Estimates, from a fitted model

Columns: ML-estimated band gap [eV]; ML-estimated thermal conductivity [W/(cm K)]
Sr₂LaNbO₆ | 4.0, 0.0170
TmBi₃P₄O₁₆ | 4.2, 0.0163
LaTeO | 1.0, 0.086
In₀.₈₈Ga₀.₁₂As | 0.49, 0.083
ZnS₀.₉₈Te₀.₀₂ | 3.5, 0.120
Cu₀.₄₈₅Ni₀.₀₁₅GePb₁.₇₅S₄ | 1.5, 0.0061
In₀.₉Ga₀.₁P | 1.5, 0.164
Ge0.3Sn0.7Se | 0.9, 0.0088
NdAl₃O₆ | 6.3, 0.0452
TbInSe₂ | 1.1, 0.0112
CdMnO3 | 1.9, 0.0333
Ce₀.₈₉Sm₀.₁₁O₁.₈₅ (Fm-3m) | 3.2, 0.074
Zn2OSe | 2.3, 0.058
Ba₂ErGaS₅ | 3.1, 0.0101
LiBiPbSe3 | 0.46, 0.0052
Ba₂TaAlO₆ | 4.6, 0.0449
HoSbPt | 0.16, 0.0300
BaH2Se2 | 3.2, 0.0201
Yb₁.₉₇In₀.₀₃Sn₂S₇ | 1.6, 0.0111
BaS0.9O0.1 | 3.5, 0.0219
LiBi₃PbS₆ | 0.79, 0.0068
Mg6La3I19 | 3.9, 0.0081
Ag₂Os₄O₁₁ | 0.34, 0.066
Bi3Sb0.95Nb0.05O7 | 2.9, 0.0115